# A fitted model's guesses for possibly hypothetical materials

Compound	Symmetry	System	Functional	Remark	Result
β-Al0.5In0.25Ga1.25O3/β-Al1.5Ga0.5O3, coherently strained to (001)-oriented β-AlGaO3	-	-	an ML model of a dielectric-dependent hybrid + SOC	this method failed a lab check	valence band lineup (β-Al0.5In0.25Ga1.25O3 measured from β-Al1.5Ga0.5O3) 0.42 eV
GeSi2Se6	Ibam	-	ML-r2SCAN and r2SCAN+rVV10	-	static dielectric constant ε0 7.5
K3Na2Mn2F9	I4/mmm	-	ML-r2SCAN+U	-	B0 52 GPa
strontium cobalt uranium oxide Sr2CoUO6	P4/mnc, #128	-	ML-r2SCAN+U	without LO-TO splitting	ω_max(Γ) 759 cm^-1
1L α-In2Se3 (octahedral In down) on a Td-MoTe2 electrode	-	-	ML-r2SCAN+rVV10 with HSE06 band edges	this method failed a lab check	φBn -0.18 eV
amorphous SiWYON (25.2 at.% Si, 5.5 at.% W, 3.8 at.% Y, 51.1 at.% O and 14.4 at.% N)	-	-	ML-r2SCAN with HSE06's shift	a learned potential made the glass; this method failed a lab check	predicted band gap energy by the Tauc method 4.09 eV
Y4C2SeS	P-6m2	(10-12) surface, from the bulk band edges	ML-r2SCAN	-	valence band maximum below the vacuum level 3.10 eV
fcc palladium	-	single tungsten impurity atom	ML-r2SCAN	-	dissolution energy from the elemental solute -0.84 eV
francium platinum phosphide Fr2PtP2	Cmcm, #63	-	ML-r2SCAN+rVV10	-	mh 0.75 m_e
Fe (110) on Ta3N5 (011)	-	-	ML-r2SCAN+rVV10 with HSE06 band edges	-	φBn 0.18 eV
iron(II) ultraphosphate	P-1, #2	(010) facet, from the bulk band edges	ML-HSE06	-	valence band maximum below the vacuum level 7.22 eV
P3N3Cl3F3	P21/m	-	ML-r2SCAN+rVV10	-	mh 6.0 m_e
BOF	P4/nmm	Co on B's site	ML-HSE06	further charges may be stable	E(+/0) - E_VBM 1.14 eV
Al0.875Ga0.125P0.5625Sb0.4375/Hg0.5Mg0.5S0.875Te0.125, coherently strained to (001)-oriented GaAs0.875Sb0.125	-	-	ML-HSE06 + SOC	this method failed a lab check	valence band lineup (Al0.875Ga0.125P0.5625Sb0.4375 measured from Hg0.5Mg0.5S0.875Te0.125) 0.95 eV
SrRh2GeSi	P4/nmm, #129	pair of Rh_Ge and Ge_Rh antisite defects, charge: 0	ML-r2SCAN	-	defect formation energy E_form of a closely spaced antisite pair 1.88 eV
barium hafnium oxide BaHf4O9	I-4, #82	-	ML-HSE06	-	predicted VBM–CBM gap 5.67 eV